{"compound": "ordered Hf₀.₇₅Ti₀.₂₅Cr₂(0001)", "space_group": "R3m", "method": "an ML model of the study of adsorption in HSE06+D4 (starting from r²SCAN's structures)", "E_ads(H) from HSE06+D4 [eV]": -1.2}
{"compound": "NiOsSb₄(210)", "space_group": "P2₁/c", "method": "ML-RPBE", "ΔE_CO* (RPBE) [eV]": -1.7}
{"compound": "SrSnTeO₆(0001)", "space_group": "P312", "method": "ML-RPBE", "ΔE_O (RPBE) [eV]": 3.5}
{"compound": "Zr₂GaC MAX phase(101̄0)", "method": "an ML model of the study of adsorption in HSE06 (starting from r²SCAN's structures)", "HSE06 ΔE_ads(Cl) [eV]": -2.5}
{"compound": "Bi₈GaAg₇(111)", "space_group": "Pbcn", "method": "an ML model of the study of adsorption in HSE06 (starting from r²SCAN's structures)", "HSE06 ΔE_ads(H) [eV]": 0.2}
{"compound": "Ta2Ir6As", "space_group": "Fm-3m", "system": "(111) surface", "method": "ML-RPBE", "ΔE_H (RPBE) [eV]": -0.4}
{"compound": "Ho₂Pd₃Ge(011̄2)", "space_group": "R3̄m", "method": "an ML model of the study of adsorption in HSE06 (starting from r²SCAN+rVV10's structures)", "HSE06 ΔE_ads(H) [eV]": -0.7}
{"compound": "LaAl₄Si₃(112̄6)", "space_group": "R3̄m", "method": "ML-RPBE", "ΔE_O (RPBE) [eV]": -1.6}
{"compound": "La₂Mg₂Al₃Ga₃Co(0001)", "space_group": "P6₃/mmc", "method": "an ML model of the study of adsorption in HSE06 (starting from r²SCAN's structures)", "HSE06 ΔE_ads(F) [eV]": -2.2}
{"compound": "Ru₄GaIn₄Ge(001)", "space_group": "Amm2", "method": "ML-RPBE", "ΔE_CO* (RPBE) [eV]": -0.9}
{"compound": "Pt₃Ag₂Cu₄(100)", "space_group": "C2/m", "method": "ML-RPBE", "ΔE_C (RPBE) [eV]": 3.0}
{"compound": "tantalum arsenide (TaAs)", "space_group": "I4₁md", "system": "(110)-oriented surface", "method": "ML-RPBE", "ΔE_O (RPBE) [eV]": -1.3}
{"compound": "Fe₄CoSb₄(310)", "space_group": "I4/m", "method": "ML-RPBE", "ΔE_H (RPBE) [eV]": 0.0}
{"compound": "BaSrTiGeO6", "space_group": "F-43m", "system": "(100) surface", "method": "ML-RPBE", "ΔE_N (RPBE) [eV]": 2.3}
{"compound": "Ni₂Pt₂H(116)", "space_group": "P4/mmm", "method": "an ML model of the study of adsorption in HSE06 (starting from r²SCAN's structures)", "HSE06 ΔE_ads(S) [eV]": -1.7}
{"compound": "La₃Sc₂Si₂PtRh₃(100)", "space_group": "P1", "method": "ML-RPBE", "ΔE_H (RPBE) [eV]": -0.6}
{"compound": "paraelectric barium aluminate(101̄0)", "method": "ML-RPBE", "ΔE_S (RPBE) [eV]": -0.6}
{"compound": "InCu₃(112)", "space_group": "I4/mmm", "method": "an ML model of the study of adsorption in HSE06 (starting from r²SCAN's structures)", "HSE06 ΔE_ads(S) [eV]": -1.0}
{"compound": "LaMgPt₂P₂(100)", "space_group": "Pmc2₁", "method": "an ML model of the study of adsorption in HSE06 (starting from r²SCAN's structures)", "HSE06 ΔE_ads(S) [eV]": -1.8}
{"compound": "Fe₅Ge₃(0001)", "space_group": "P6₃/mcm", "method": "ML-RPBE", "ΔE_N (RPBE) [eV]": 0.4}
{"compound": "Co2O3", "space_group": "R-3c", "system": "(01-12) surface", "method": "an ML model of the study of adsorption in HSE06 (starting from r²SCAN's structures)", "HSE06 ΔE_ads(F) [eV]": 0.7}
{"compound": "MgPtAu", "space_group": "Pmma", "system": "(012) surface", "method": "an ML model of the study of adsorption in HSE06 (starting from r²SCAN's structures)", "CO adsorption energy (HSE06) [eV]": -1.6}
{"compound": "Sc10Ge3Sb3", "space_group": "P-62m", "system": "(10-10) surface", "method": "ML-RPBE", "ΔE_C (RPBE) [eV]": 1.6}
{"compound": "Mn₂Ni₃Al(111)", "space_group": "C2/m", "method": "ML-r2SCAN", "energy of adsorption of CO (r²SCAN meta-GGA) [eV]": -1.9}
{"compound": "Mn3Al7Rh6", "space_group": "Pm-3m", "system": "(110) surface", "method": "ML-r2SCAN", "energy of adsorption of HCOO (r²SCAN meta-GGA) [eV]": -2.4}
{"compound": "AuNi₂Sn₂(001)", "space_group": "I4/mmm", "method": "an ML model of the study of adsorption in HSE06+D4 (starting from r²SCAN's structures)", "energy of adsorption of NH₃ from the D4-corrected HSE06 hybrid functional [eV]": -0.6}
{"compound": "SrNi₂B₂(111)", "space_group": "Fddd", "method": "an ML model of the study of adsorption in HSE06 (starting from r²SCAN's structures)", "NH₃ adsorption energy (HSE06) [eV]": -0.9}
{"compound": "NiRh₃(110)", "space_group": "Pm3̄m", "method": "ML-RPBE", "ΔE_S (RPBE) [eV]": -2.0}
{"compound": "Ba5Au6", "space_group": "Cmmm", "system": "(111) surface", "method": "ML-r2SCAN", "H adsorption energy (r2SCAN) [eV]": -0.3}
{"compound": "Zn₂In₂NbN₅(111)", "space_group": "Pna2₁", "method": "an ML model of the study of adsorption in HSE06 (starting from r²SCAN+rVV10's structures)", "HSE06 ΔE_ads(S) [eV]": -0.7}
{"compound": "W₂CuSn(011̄1)", "space_group": "P3", "method": "ML-r2SCAN", "H adsorption energy (r2SCAN) [eV]": -0.8}
{"compound": "Sr₅Ga₅Bi₃Pt₂(001)", "space_group": "P4/nmm", "method": "ML-RPBE", "ΔE_HCOO* (RPBE) [eV]": -2.0}